Surrogate-model predictions

At the ML-estimated r2SCAN+rVV10 level, tetragonal zirconium dihydride (101) grown on cubic rubidium chloride (100) (remark: this method failed a lab check: work of separation) shows an interfacial work of separation of 0.25 J/m2.
At the ML-estimated r2SCAN+rVV10 level, hexagonal technetium(101̄1) grown on L12 CuAu₃(111) shows an interfacial work of separation of 3.98 J/m2.
At the ML-estimated r2SCAN+rVV10 level, P63/mmc Ta2AlC(0001) on P63/mmc Nb2AlC(0001) shows an interfacial work of separation of 6.43 J/m2.
According to ML-estimated r2SCAN+rVV10, rhombohedral LaCuO₃(112̄0) grown on C49 zirconium disilicide (001) has an interfacial work of separation of 3.7 J/m2.